Estimated by a model fitted to DFT

Formula	Method	Remark	Work of separation [J m-2]
NbN(100) [Fm-3m]/ScPd3(100) [Pm-3m] junction	surrogate r²SCAN+rVV10	-	2.39
LaMg(100) [Pm-3m]/Hf(10-11) [P63/mmc] junction	surrogate r²SCAN+rVV10	-	2.22
Co2AlSi2(11-20) [P-3m1]/Cu15Si4(110) [I-43d] junction	surrogate r²SCAN+rVV10	-	3.13
CrO2(110) [P42/mnm]/Ag2BaSnS4(010) [I222] junction	surrogate r²SCAN+rVV10	this method failed a lab check: work of separation	0.68
ZnS(110) [F-43m]/AlNbO4(110) [C2/m] junction	surrogate r²SCAN+rVV10	-	0.63
AlInP2(001) [P-4m2] [zincblende (100)]/PdP2O6(010) [Pmna] junction	surrogate r²SCAN+rVV10	-	0.65
MnAl(001) [P4/mmm]/BaNb4O6(001) [P4/mmm] junction	surrogate r²SCAN+rVV10	-	1.86
AgGaSe2(110) [I-42d]/MgGeAs2(110) [I-42d] junction	surrogate r²SCAN+rVV10	-	1.16
Zn(0001)/LiF(001) interface	surrogate r²SCAN+rVV10	this method failed a lab check: a work of adhesion's change between two substrates	0.25
LaRh2(111) [Fd-3m]/CaIn2P2(0001) [P63/mmc] junction	surrogate r²SCAN+rVV10	this method failed a lab check: work of separation	2.15
Ta5B6(010) [Cmmm]/Ni(100) [Fm-3m] junction	surrogate r²SCAN+rVV10	-	5.75
Ru5Si3(010) [Pbam]/BaTiO3(100) [P4mm] junction	surrogate r²SCAN+rVV10	this method failed a lab check: work of separation	1.98
BeF2(10-11) [P3121]/LiI(100) [Fm-3m] junction	surrogate r²SCAN+rVV10	-	0.59
P63/mmc Ti2InN(0001) on Pnma ZrGe(001)	surrogate r²SCAN+rVV10	-	3.72
I4/mcm Mo5Si3(100) on Pnma TcP3(100)	surrogate r²SCAN+rVV10	this method failed a lab check: work of separation	3.63
MoO2(010) [P21/c]/Sr3SiO5(110) [P4/ncc] junction	surrogate r²SCAN+rVV10	this method failed a lab check: work of separation	1.53
Zn(0001) [P63/mmc]/Ta(100) [Im-3m] junction	surrogate r²SCAN+rVV10	-	3.26
CoSi2(111) [Fm-3m]/ZrSe2(0001) [P-3m1] junction	surrogate r²SCAN+rVV10	this method failed a lab check: work of separation	0.61
Nb3B4(001) [Immm]/Ni3B(001) [Pnma] junction	surrogate r²SCAN+rVV10	-	5.22
P63/mmc Ti2GaC(0001) on C2/m Ga4GeO8(001)	surrogate r²SCAN+rVV10	this method failed a lab check: work of separation	4.29
SnO2(110) [P42/mnm]/GeS2(001) [P21/c] junction	surrogate r²SCAN+rVV10	-	0.23
CdZnTe2(100) [P-4m2] [zincblende (110)]/LaAlO3(10-14) [R-3c] junction	surrogate r²SCAN+rVV10	-	0.63
PbTiO3(100) [P4mm]/LaCrO3(100) [Pnma] junction	surrogate r²SCAN+rVV10	-	1.91
NdTe(100) [Fm-3m]/TaTe4(110) [P4/mcc] junction	surrogate r²SCAN+rVV10	-	0.8